ML estimates (not calculations):

1. Ag, Al as a dilute alloying solute: ML-r2SCAN meta-GGA enthalpy of dissolution of the solute from its elemental form -0.2 eV
2. Pm-3m CsCl(100) on I4/m Ga2S5(100): ML-r²SCAN+rVV10 with HSE06 band edges valence-band edge of CsCl above that of Ga₂S₅ 0.0 eV
3. LaBr₂·6H₂O (space group No. 150): ML-r²SCAN and r²SCAN+rVV10 static dielectric constant κ 8
4. amorphous Hf₀.₆₆Pb₀.₂₇Ta₀.₀₇Ox: ML-r²SCAN+rVV10 (remark: a learned potential made the glass) volumetric mass density 9.0 g/cm^3
5. amorphous Al₀.₄₄Zn₀.₂₇La₀.₁₇Nb₀.₁₂Ox: ML-r²SCAN with HSE06's shift (remark: a learned potential made the glass; this method failed a lab check) predicted optical band gap (Tauc) 4.6 eV
6. a-Zr₀.₇Sc₀.₃O₁.₈₅/GaN: ML-r²SCAN with hybrid band edges (remark: a learned potential made the glass; this method failed a lab check) conduction band discontinuity (barrier for electrons) 1.4 eV
7. amorphous Sc42Hf35Ta23 oxide: ML-r²SCAN with HSE06's shift (remark: a learned potential made the glass; this method failed a lab check) predicted optical band gap (Tauc) 5.0 eV
8. C3H7ClFN (space group P21/c), (011) surface, from the bulk band edges: ML-HSE06 hybrid DFT valence band maximum below the vacuum level 7.5 eV
9. Cs₃K₂Rb₁₀Li₅O₁₀ (space group No. 12): ML-r²SCAN+rVV10 effective hole mass 11 mₑ
10. In₄TiRu(BO₃)₆ (space group No. 1): ML-GGA-PBEsol incompressibility 168 GPa
11. stack of two Ca₂N monolayers: ML-r²SCAN+rVV10 (remark: this method failed a lab check) work of adhesion 0.50 J/m²
12. Ti2GeO6 (space group I41/amd): ML-HSEsol ΔEf -2.7 eV/atom